At the ML model of a learned potential level, amorphous Sb25As8Ge19Te48 shows a density of 5.75 g/cm³.
At the ML-r²SCAN+U level, Ni$_{3}$Mo$_{7}$O$_{20}$ (Cmmm) shows a formation energy of -1.83 eV/atom.
According to an ML model of a calculation of effective masses (r²SCAN on HSE06's structure, without spin-orbit coupling), Li$_{2}$AuGeO$_{3}$N (Ama2) has a mean hole mass of 2.11 mₑ.
According to ML-DFT-r2SCAN, AcAg$_{2}$Zn$_{2}$ (I4/mmm) has a bulk modulus of 71 GPa.